Compound; Space group; Case; Theory; Remark; Result
intermetallic Zr3NiPt2Al3; P-62m; -; ML-r²SCAN; -; estimated band gap 0.00 eV
magnesium scandium niobium nitride (Mg5ScNbN6); Ama2; -; ML-r²SCAN; -; electronic permittivity by r2SCAN 5.94
intermetallic Al2Ga5; P4/mbm; (211) facet; ML-r²SCAN; -; adsorption energy of N by r2SCAN -0.70 eV
V2B3/diamond(111) interface; -; -; ML-r2SCAN with HSE06 band edges; this method failed a lab check; electron barrier 4.29 eV
α-BiTaO4(110)/cubic Si(110) heterostructure; -; -; ML-r2SCAN+rVV10 with HSE06 band edges; -; valence offset (film less substrate) -3.03 eV
Y6Mn2Br6N5; P-3m1; -; ML-r2SCAN+U+rVV10; -; estimated band gap 0.19 eV
YC2/InGaAs2(110) interface; -; -; ML-r2SCAN with HSE06 band edges; this method failed a lab check; electron barrier -0.20 eV
lithium cobalt vanadium oxide (LiCoV4O8); Imm2; -; ML-r2SCAN+U; -; hole mass 5.9 m_e